Estimates, from a fitted model

# ML-estimated enthalpy of formation [eV per atom]; ML-estimated Young modulus [GPa]; ML-estimated incompressibility [gigapascals]; ML-estimated melting point [K]; ML-estimated shear modulus [GPa]
CeCu2O4 -2.0 145 141 1626 54
Pd0.5Zn0.5O -1.2 142 153 1576 53
Mn4S -0.33 152 100 1406 60
HTcO4 -1.3 29.5 20.4 491 11.9
SbI5 -0.17 13.3 8.9 424 5.2
PrI3O9 -1.1 56 45.8 929 21.6
Mg2VN3 -1.1 162 117 1738 62
Pr2Zn3 (space group Fdd2) -0.40 63 55 1095 23.8
Ti2.32Zr2.68Sn3 -0.63 151 107 1949 58
Zr3H2O7 -3.1 181 154 1731 69
Zn2ZrGa -0.50 172 104 1434 68
Ga2Ni4Sn9Ru3 -0.30 140 114 1171 53
Ni2SbHO5 -1.4 180 145 1610 71
Ce3Sn8Se6S8 -1.0 54 43.0 1208 22.4
TbMo2 0.01 120 146 1981 44.4
Au2S2O -0.13 33.4 33.0 735 12.8
F7PdSm -2.7 51 36.0 907 19.8
AgAs2 0.01 63 65 877 23.5
Cs8TlCd2Br13 -1.8 16.4 12.4 818 6.4
LiH2BrO3 (space group P21/c) -0.80 32.0 21.4 476 12.4
As2Se2O9 -1.2 79 46.0 835 31.3
Ag8SiO6 -0.73 44.3 84 1112 16.5
Cs3Fe2Cl7 -1.8 22.1 17.7 804 8.7
P2Au -0.13 108 94 1115 41.3
PPd2 -0.52 64 151 1234 22.6
LiS -1.1 49.6 31.8 924 19.9
Zn2Al2O5 -2.7 198 181 1893 72
ZrBr4 (space group P2/c) -1.6 16.1 10.6 613 6.3
Lu3TaMn3O13 -2.9 221 185 1940 88
Ba3Co2O6 -2.3 108 104 1598 40.9
LiIn2Br7 -1.2 17.3 13.4 595 6.7
H4O3 (space group Pna21) -0.77 23.9 18.9 300 9.4